Estimates from a network trained on simulations for known or invented materials (not simulated directly):

Y3NiN2 [P63/mmc, no. 194]
functional: ML-DFT-r2SCAN
localised surface plasmon Q factor (−ε1/ε2) for 633 nm light: 0.1

CaAl10Co6Sn2 [P3m1]
functional: ML-DFT-r2SCAN
localised surface plasmon Q factor (−ε1/ε2) for 633 nm light: 0.0

CoAl6ScSi7 [I-42m, no. 121]
functional: ML-DFT-r2SCAN
localised surface plasmon Q factor (−ε1/ε2) for 633 nm light: 0.1

Au3Sc8Hf21Y4 [P-3m1, no. 164]
functional: ML-DFT-r2SCAN
localised surface plasmon Q factor (−ε1/ε2) for 633 nm light: 0.1

Pt2LaO3 [C2/m, no. 12]
functional: ML-DFT-r2SCAN
localised surface plasmon Q factor (−ε1/ε2) for 633 nm light: 0.0

Ni2Ru [P63/mmc, no. 194]
functional: ML-DFT-r2SCAN
localised surface plasmon Q factor (−ε1/ε2) for 633 nm light: 0.5

BaZr2CoAsRh [P1, no. 1]
functional: ML-r²SCAN+rVV10
localised surface plasmon Q factor (−ε1/ε2) for 633 nm light: 0.0

In4AuPd3Y2 [P-4m2, no. 115]
functional: ML-DFT-r2SCAN
localised surface plasmon Q factor (−ε1/ε2) for 633 nm light: 0.8

AlAgMg2 [P4/mmm, no. 123]
functional: ML-DFT-r2SCAN
localised surface plasmon Q factor (−ε1/ε2) for 633 nm light: 1.7

BiNi4Zn4P7 [P-3m1, no. 164]
functional: ML-DFT-r2SCAN
localised surface plasmon Q factor (−ε1/ε2) for 633 nm light: 0.1

Cu5Ni2La4 [P2/m, no. 10]
functional: ML-DFT-r2SCAN
localised surface plasmon Q factor (−ε1/ε2) for 633 nm light: 0.3

Al14Cr [P42/mnm, no. 136]
functional: ML-DFT-r2SCAN
localised surface plasmon Q factor (−ε1/ε2) for 633 nm light: 1.0

Au8Ga2Si [C2/m]
functional: ML-DFT-r2SCAN
localised surface plasmon Q factor (−ε1/ε2) for 633 nm light: 0.9

Co3Ca2P6 [Cmmm, no. 65]
functional: ML-DFT-r2SCAN
localised surface plasmon Q factor (−ε1/ε2) for 633 nm light: 0.0

ZnPd5S [P4/mmm, no. 123]
functional: ML-DFT-r2SCAN
localised surface plasmon Q factor (−ε1/ε2) for 633 nm light: 0.3

Pt5Sr [Cmmm, no. 65]
functional: ML-DFT-r2SCAN
localised surface plasmon Q factor (−ε1/ε2) for 633 nm light: 0.4

Zr6Ni7Al16 [Fm-3m]
functional: ML-DFT-r2SCAN
localised surface plasmon Q factor (−ε1/ε2) for 633 nm light: 0.0

Sn2Rh2Ba7 [Imm2, no. 44]
functional: ML-DFT-r2SCAN
localised surface plasmon Q factor (−ε1/ε2) for 633 nm light: 0.0

Bi2Ag3Al4 [P-3m1, no. 164]
functional: ML-DFT-r2SCAN
localised surface plasmon Q factor (−ε1/ε2) for 633 nm light: 0.7

Ta6Fe4CoSbRh12 [I4/mmm, no. 139]
functional: ML-DFT-r2SCAN
localised surface plasmon Q factor (−ε1/ε2) for 633 nm light: 0.0

Zn2V3C [P4132, no. 213]
functional: ML-DFT-r2SCAN
localised surface plasmon Q factor (−ε1/ε2) for 633 nm light: 0.0

Ta3Co8Ni [P4/mmm]
functional: ML-DFT-r2SCAN
localised surface plasmon Q factor (−ε1/ε2) for 633 nm light: 0.0

Zr4C2S [R-3m, no. 166]
functional: ML-DFT-r2SCAN
localised surface plasmon Q factor (−ε1/ε2) for 633 nm light: 0.1

Y18Ni5As3Os6W [I-4m2, no. 119]
functional: ML-DFT-r2SCAN
localised surface plasmon Q factor (−ε1/ε2) for 633 nm light: 0.0